All values below are estimates from a machine-learned model of what the named method would give, not calculations or measurements. Some random noise has been added.

Property: relaxed separation work (lower of the values for leaving the impurity on the film or on the substrate); system: Au(001) on Si-ended CoSi(111) with O at an areal density of 10.6 nm^-2 where the two meet (remark: not checked against measurements); ML-DFT-r2SCAN value: about 0.6 J m-2.
ML-DFT-HSE06 | the complex formed by Cd at the Al position and a vacancy on the O sublattice in rhombohedral LaAlO3 (R-3c) | pairing energy (neutral defects, isolated defects minus complex) | 4.6 eV
The ML-DFT-r2SCAN value of the best-site segregation energy (interface minus semiconductor interior) for the Lu₃Si₅/Ge(111) heterointerface hosting interstitial Mn (remark: an idealized interface) is -2.6 eV.
For N on the Si sublattice at the boundary between Si(110) and a film of Nb₂Se₃ (remark: an idealized interface), the dopant segregation energy (positive if the dopant prefers the semiconductor interior to every interface site) at the ML-DFT-r2SCAN level of theory is about -2.8 eV.
In this work, the relaxed work of separation for the Ni(001)/YF₃(111) stack with 10.1 O atoms per square nanometre between the layers (remark: this method failed a lab check: a work of adhesion's change between two substrates) at the ML-r²SCAN+rVV10 level is 0.9 J m-2.
For a layer of TiN(001) on a substrate of ZnTiO₃(101̄4) with a sheet density of 1.1e15 N atoms per cm² sandwiched between them (remark: not checked against measurements), the ML-DFT-r2SCAN relaxed separation energy per unit area is 0.1 J m-2.
For the complex formed by the lithium interstitial and the nickel interstitial in fluorite CeO2, the binding energy Eb (positive means attraction) for neutral pair from neutral constituents at the ML-DFT-HSE06 level of theory is 0.85 eV.
ML-DFT-r2SCAN segregation energy (energy change on moving the dopant from inside the semiconductor to its most stable interface site) for Ga at a site normally held by Ge in the interfacial region of a-Zr₀.₈Sc₀.₂O₁.₉/Ge(001) (remark: an idealized interface; a learned potential made the glass): -0.3 eV.
The ML-DFT-HSE06 result for the binding energy (positive if they attract) (between neutral defects) of a Pt–Se defect pair (Pt_Si–Se_Ge) in zinc-blende SiGe (alloy with ordered site occupancy) is about 1.8 eV.
We report the ML-DFT-HSE06 binding energy of the complex (positive = bound) for neutral defects for Li at the In position adjacent to a missing P atom (Li_In–V_P) in InP as about 2.3 eV.
In this work, the relaxed work of separation for TaSi₂(0001) covered first with N at a dose of 2.5e14 cm^-2 and then with Cu(111) (remark: this method has passed no lab check, and failed one on pairs that react) at the ML-r²SCAN+rVV10 level is about 2.8 J m-2.
Our ML-r²SCAN+rVV10 estimate of the interfacial work of separation for Cd(0001) on Al-ended AlB₂(0001) with 0.29 ML of Cl between them (remark: this method has passed no lab check, and failed one on pairs that react) is 0.4 J m-2.
We report the ML-DFT-r2SCAN dopant segregation energy (positive if the dopant prefers the semiconductor interior to every interface site) for the Li_i defect located at the Si(001)/HfIr₃ boundary (remark: an idealized interface) as -0.9 eV.
In the ML-DFT-HSE06 description of Fe on Ga's site next to Sb on N's site in wurtzite GaN (P63mc), the association energy (neutral pair from neutral constituents, positive if bound) is 1.98 eV.
For interstitial Cl next to interstitial O in wurtzite ZnO (P63mc), the binding energy (positive if they attract) (between neutral defects) expected from ML-DFT-HSE06 is about 0.8 eV.
